Values estimated by a neural network for real and hypothetical materials (not simulated directly):

compound & functional & remark & electron barrier from the first layer into the second [eV] \\
\hline
Zn0.4375Mg0.5625S0.5625Te0.4375/In0.8125Al0.1875As on GaSb(001) & ML-HSE06+SOC & this method failed a lab check & -1.1 \\
junction between InAs$_{1-x}$P$_{x}$ (x = 0.875) and Zn$_{x}$Mg$_{1-x}$Te (x = 0.875) on a (001) ZnTe substrate & ML-HSE06+SOC & this method failed a lab check & 1.2 \\
In0.5Ga0.5Sb/In0.25Al0.75As0.1875Sb0.8125 on GaSb(001) & ML-HSE06+SOC & this method failed a lab check & 0.6 \\
Ge0.9375Sn0.0625/Si0.875Ge0.125 on Si(001) & ML-HSE06+SOC & this method failed a lab check & -0.3 \\
junction between In$_{0.125}$Al$_{0.8125}$Ga$_{0.0625}$Sb and In$_{0.9375}$Ga$_{0.0625}$P$_{0.3125}$Sb$_{0.6875}$ on a (001) GaAs substrate & ML-HSE06+SOC & this method failed a lab check & -0.3 \\
junction between Zn$_{x}$Cd$_{1-x}$S (x = 0.9375) and GaAs on a (001) CdS$_{0.8125}$Te$_{0.1875}$ substrate & ML-HSE06+SOC & this method failed a lab check & -0.3 \\
junction between In$_{x}$Al$_{1-x}$N (x = 0.125) and In$_{x}$Ga$_{1-x}$N (x = 0.0625) on a (0001) ZnO substrate & ML-HSE06+SOC & this method failed a lab check & -0.8 \\
junction between In$_{0.1875}$Ga$_{0.8125}$As$_{0.3125}$Sb$_{0.6875}$ and GaP$_{1-x}$Sb$_{x}$ (x = 0.875) on a (001) GaSb substrate & ML-HSE06+SOC & this method failed a lab check & 0.3 \\